# Neural-network predictions for possibly hypothetical materials (not simulated directly)

NbRu2(20-1) surface in C2/m / ML-r²SCAN / electron work function: 4.57 eV
a-YSiLaOx (Y:Si:La = 46:43:11) / ML-r²SCAN (remark: a learned potential made the glass) / ΔEf: -3.45 eV per atom
Ca5Nb4O15 in P-3m1 / ML-HSEsol / estimated band gap Eg: 4.09 eV
Na2HfS3 in C2/c, H interstitial (H_i) / an ML model of the study of a defect (r2SCAN, against HSE06's band edges) (remark: further charges may be stable) / defect formation energy at mid-gap under the most favorable growth conditions: 1.41 eV
Ge/In0.4375Ga0.5625As0.3125P0.6875 heterojunction, (110) orientation, at the in-plane lattice constant of Ge / ML-HSE06+SOC (remark: this method failed a lab check) / valence band offset ΔEv (positive if lower in In0.4375Ga0.5625As0.3125P0.6875): 0.78 eV
Sr3Ge10 in R-3m, (0001) surface / ML-RPBE / RPBE-calculated chlorine adsorption energy ΔE_Cl*: -1.28 eV
AgInBr4 in I-4 / ML-r2SCAN+rVV10 / effective mass of electrons: 0.38 m_0
ScP5O14 in Pnma, (103) surface / ML-r²SCAN / surface formation energy: 0.80 J/m2
Sc2TiN3 in Imma / ML-r²SCAN / modulus of rigidity (G): 185 GPa
amorphous Fe41Sn11Te48 / ML-r2SCAN+rVV10 (remark: a learned potential made the glass) / Young's modulus of elasticity: 34.3 GPa
Ba4Li8Bi3 in P-3m1 / ML-r2SCAN+rVV10 / formation enthalpy: -0.57 eV per atom
SrLaCo4Pd8 in P-6m2 / ML-HSE06 / estimated band gap Eg: 0.00 eV
Fr3CaHg2F9 in P-3m1 / ML-r2SCAN+U / effective mass of electrons: 0.50 m_0
Sr2BeSi2Ge4O15 in P2/c / ML-r²SCAN / r2SCAN high-frequency relative permittivity: 2.90
Si(111)/ScB2 interface, with interfacial Ti / ML-r²SCAN / interface energy: 0.73 J/m2
film of VTc on amorphous ZrO2 / ML-r²SCAN (remark: a learned potential made the glass) / W_sep (unrelaxed): 3.15 J/m2
trigonal Mg4Nb2O9(0001)/orthorhombic MgNb2O6(100) heterointerface / ML-r2SCAN+rVV10 with HSE06 band edges / valence band offset ΔEv (positive if lower in MgNb2O6): 0.41 eV
SiGe(100)/ErBi interface / ML-r2SCAN with HSE06 band edges (remark: this method failed a lab check; 4f levels left out) / ΦBn: 0.42 eV
Al0.6875Ga0.3125As0.25Sb0.75/Hg0.4375Mg0.5625S0.8125Se0.1875 heterojunction, (001) orientation, at the in-plane lattice constant of InP / ML-HSE06+SOC (remark: this method failed a lab check) / valence band offset ΔEv (positive if lower in Hg0.4375Mg0.5625S0.8125Se0.1875): 1.68 eV
Hf8V15Ga6Si18W25 in C2 / ML-r²SCAN / modulus of rigidity (G): 119 GPa
LaBiHfO6 in P312, Hf diffusion via vacancies, ion charge: 2, path: the easiest / ML-r2SCAN on a learned potential's paths / migration barrier: 2.67 eV
ScHf4WGe4(100) surface in P4/m / ML-r²SCAN / surface formation energy: 1.83 J/m2
Y2VCrO8 in Pna21, (010) surface / ML-r²SCAN / IP: 5.68 eV
C4H5N2SCl in Cmcm / ML-HSE06 / estimated band gap Eg: 3.02 eV